crystal, space group, system, functional, IP [eV]
hexagonal Ga3Si6N11, #189, (11-21) surface plane, ML-r2SCAN meta-GGA, 5.6
La5C2I9, P-1, (1-21) surface, ML-r2SCAN meta-GGA, 4.7